{"compound": "amorphous aluminum lanthanum oxide (La/(Al+La) = 0.5)", "method": "ML-r2SCAN+rVV10", "remark": "a learned potential made the glass", "density (d) [g/cm^3]": 4.97}
{"compound": "amorphous Ge27Se32Te41", "method": "ML-r2SCAN+rVV10", "remark": "a learned potential made the glass", "density (d) [g/cm^3]": 4.88}
{"compound": "amorphous Zr–Fe–Pd alloy (56 at.% Zr, 29 at.% Fe and 15 at.% Pd)", "method": "ML-r2SCAN", "remark": "a learned potential made the glass", "density (d) [g/cm^3]": 7.51}
{"compound": "a-In0.59Ga0.23Sn0.14Zn0.04Ox", "method": "ML-r2SCAN+rVV10", "remark": "a learned potential made the glass", "density (d) [g/cm^3]": 6.49}
{"compound": "amorphous zirconium silicon oxide (Si/(Zr+Si) = 0.05)", "method": "ML-r2SCAN+rVV10", "remark": "a learned potential made the glass", "density (d) [g/cm^3]": 5.37}
{"compound": "amorphous Fe–Nb–P alloy (85 at.% Fe, 7 at.% Nb and 8 at.% P)", "method": "ML-r2SCAN", "remark": "a learned potential made the glass", "density (d) [g/cm^3]": 7.55}
{"compound": "amorphous Si43Hf28Ti18Y11 oxide", "method": "ML-r2SCAN+rVV10", "remark": "a learned potential made the glass", "density (d) [g/cm^3]": 4.82}
{"compound": "a-Zn0.64Hf0.3Zr0.06Ox", "method": "ML-r2SCAN+rVV10", "remark": "a learned potential made the glass", "density (d) [g/cm^3]": 7.02}
{"compound": "a-CaLaOx (Ca:La = 82:18)", "method": "ML-r2SCAN+rVV10", "remark": "a learned potential made the glass", "density (d) [g/cm^3]": 3.62}
{"compound": "amorphous Fe–Co–B–C alloy (44 at.% Fe, 32 at.% Co, 21 at.% B and 3 at.% C)", "method": "ML-r2SCAN", "remark": "a learned potential made the glass", "density (d) [g/cm^3]": 7.67}
{"compound": "a-Si-Al-Ca-O-N (cation ratio Si:Al:Ca = 58:23:19, N/(N+O) = 0.59)", "method": "ML-r2SCAN+rVV10", "remark": "a learned potential made the glass", "density (d) [g/cm^3]": 2.93}
{"compound": "a-Zr0.33La0.24Al0.23Y0.2Ox", "method": "ML-r2SCAN+rVV10", "remark": "a learned potential made the glass", "density (d) [g/cm^3]": 5.21}
{"compound": "a-Pb0.54Hf0.28La0.11W0.07Ox", "method": "ML-r2SCAN+rVV10", "remark": "a learned potential made the glass", "density (d) [g/cm^3]": 8.25}
{"compound": "amorphous Al45B40Ni15", "method": "ML-r2SCAN", "remark": "a learned potential made the glass", "density (d) [g/cm^3]": 4.09}
{"compound": "amorphous Sn23Sb11As62Se4", "method": "ML-r2SCAN+rVV10", "remark": "a learned potential made the glass", "density (d) [g/cm^3]": 5.65}
{"compound": "a-Hf0.53P0.33B0.14Ox", "method": "ML-r2SCAN+rVV10", "remark": "a learned potential made the glass", "density (d) [g/cm^3]": 5.73}
{"compound": "amorphous Fe50Nb24W15Co11", "method": "ML-r2SCAN", "remark": "a learned potential made the glass", "density (d) [g/cm^3]": 10.17}
{"compound": "a-Si–Te–Se (45 at.% Si, 21 at.% Te and 34 at.% Se)", "method": "ML-r2SCAN+rVV10", "remark": "a learned potential made the glass", "density (d) [g/cm^3]": 3.58}
{"compound": "a-Zn0.5Sn0.35Ga0.15Ox", "method": "ML-r2SCAN+rVV10", "remark": "a learned potential made the glass", "density (d) [g/cm^3]": 6.03}
{"compound": "a-Ta–Ge–Se (12 at.% Ta, 51 at.% Ge and 37 at.% Se)", "method": "ML-r2SCAN+rVV10", "remark": "a learned potential made the glass", "density (d) [g/cm^3]": 5.76}
{"compound": "a-Ba–Se (6 at.% Ba and 94 at.% Se)", "method": "ML-r2SCAN+rVV10", "remark": "a learned potential made the glass", "density (d) [g/cm^3]": 4.37}
{"compound": "amorphous Si49Y33Ba18 oxide", "method": "ML-r2SCAN+rVV10", "remark": "a learned potential made the glass", "density (d) [g/cm^3]": 4.04}
{"compound": "amorphous Hf80Co9B11", "method": "ML-r2SCAN", "remark": "a learned potential made the glass", "density (d) [g/cm^3]": 13.27}
{"compound": "a-Al-Si-O-N (cation ratio Al:Si = 59:41, N/(N+O) = 0.16)", "method": "ML-r2SCAN+rVV10", "remark": "a learned potential made the glass", "density (d) [g/cm^3]": 2.87}
{"compound": "amorphous Mo–Ti–W–B alloy (30 at.% Mo, 18 at.% Ti, 13 at.% W and 39 at.% B)", "method": "ML-r2SCAN", "remark": "a learned potential made the glass", "density (d) [g/cm^3]": 8.91}
{"compound": "a-ZrTaOx (Zr:Ta = 96:4)", "method": "ML-r2SCAN+rVV10", "remark": "a learned potential made the glass", "density (d) [g/cm^3]": 5.66}
{"compound": "a-Te0.57Al0.33Ti0.1Ox", "method": "ML-r2SCAN+rVV10", "remark": "a learned potential made the glass", "density (d) [g/cm^3]": 4.70}
{"compound": "amorphous Sn34In30Al19Zn17 oxide", "method": "ML-r2SCAN+rVV10", "remark": "a learned potential made the glass", "density (d) [g/cm^3]": 6.03}
{"compound": "amorphous Si57B31Al7P5 oxide", "method": "ML-r2SCAN+rVV10", "remark": "a learned potential made the glass", "density (d) [g/cm^3]": 2.12}
{"compound": "amorphous Hf9Se72Te19", "method": "ML-r2SCAN+rVV10", "remark": "a learned potential made the glass", "density (d) [g/cm^3]": 5.03}
{"compound": "amorphous Co–Fe–B alloy (64 at.% Co, 22 at.% Fe and 14 at.% B)", "method": "ML-r2SCAN", "remark": "a learned potential made the glass", "density (d) [g/cm^3]": 8.25}
{"compound": "a-Zn0.6Sn0.18Ga0.13Si0.09Ox", "method": "ML-r2SCAN+rVV10", "remark": "a learned potential made the glass", "density (d) [g/cm^3]": 5.47}